Approximate values from a learned model (not simulated directly):

## film of trigonal PtSe2 (0001) on monoclinic ZrS3 (001)
ML-r2SCAN+rVV10 results
remark: this method failed a lab check
work per unit area to separate the interface into two free surfaces: 0.3 J m⁻²